Crystal, Space group, System, Theory, Result
Hf3 Li1 O4, R-3m, -, ML-DFT (r2SCAN), shear modulus G 91 GPa
ScNb3N4, P-3m1, (0001) surface, ML-DFT (r2SCAN), work function φ 3.99 eV
Cs2 Na2 S2 Se2 Zr1, C2, -, ML-r²SCAN+rVV10, formation energy per atom -1.55 eV/atom
Ag6 P1 Pt8 Se8 Te2, Pm, -, ML-r²SCAN+rVV10, K_0 94 GPa